Predictions of a model fitted to DFT for materials that may not exist

ML-r2SCAN predicts that MoScDyO6 (P312, no. 149) has a largest clamped film e31f of 0.89 C/m². ML-r2SCAN+U and HSE06 predicts that MnCuP2O7 (P1, no. 1) has a largest clamped film e31f of 1.35 C/m². ML-r2SCAN+rVV10 and r2SCAN predicts that CdCl2 (P63mc) has a largest clamped film e31f of 0.056 C/m². ML-r2SCAN+rVV10 and r2SCAN gives NbTaCu6Te8 (P-4m2, no. 115) a largest clamped film e31f of 0.095 C/m². ML-r2SCAN gives CsNbO3 (caesium niobate) (R3m, no. 160) a largest clamped film e31f of 4.8 C/m². ML-r2SCAN gives SrAlSiH (P3m1) a largest clamped film e31f of 0.40 C/m². ML-r2SCAN predicts that B2HfO5 (Cmc2_1, no. 36) has a largest clamped film e31f of 0.68 C/m². ML-r2SCAN gives Mo2BaSrO8 (P-4, no. 81) a largest clamped film e31f of 0.090 C/m². ML-r2SCAN predicts that K2TiF6 (potassium hexafluorotitanate(IV)) (P321, no. 150) has a largest clamped film e31f of 0.089 C/m². ML-r2SCAN predicts that SnZn2GeAs4 (I-4, no. 82) has a largest clamped film e31f of 0.127 C/m². ML-r2SCAN gives Sr3B2N4 (P2_12_12_1, no. 19) a largest clamped film e31f of 0.337 C/m². ML-r2SCAN and HSE06 gives BaIrSeO6 (P312) a largest clamped film e31f of 0.300 C/m². ML-r2SCAN+rVV10 and r2SCAN predicts that Sn2Se3O (Pm, no. 6) has a largest clamped film e31f of 0.205 C/m². ML-r2SCAN gives TmLa3(BO3)4 (R32) a largest clamped film e31f of 1.09 C/m². ML-r2SCAN gives Na3PO4 (tribasic sodium phosphate) (R3c, no. 161) a largest clamped film e31f of 0.322 C/m². ML-r2SCAN predicts that TlRh(AsO4)2 (I-4m2) has a largest clamped film e31f of 0.59 C/m². ML-r2SCAN gives CaZnO2 (Pna21) a largest clamped film e31f of 3.22 C/m². ML-r2SCAN gives Ga7Cd2AlSe8S2 (P2_1, no. 4) a largest clamped film e31f of 0.114 C/m². ML-r2SCAN predicts that CaAlO4B (Ccc2, no. 37) has a largest clamped film e31f of 0.46 C/m². ML-r2SCAN+rVV10 and r2SCAN predicts that Ge4Te3O (R3m, no. 160) has a largest clamped film e31f of 2.90 C/m². ML-r2SCAN+U and HSE06 gives GeMoO4 (I4_1md, no. 109) a largest clamped film e31f of 0.346 C/m². ML-r2SCAN+rVV10 and r2SCAN predicts that Sb2Te2S (R3m) has a largest clamped film e31f of 2.88 C/m². ML-r2SCAN and HSE06 predicts that MnNa6Se4 (P6_3mc, no. 186) has a largest clamped film e31f of 0.291 C/m². ML-r2SCAN predicts that PdNiBaO3 (Imm2, no. 44) has a largest clamped film e31f of 0.86 C/m².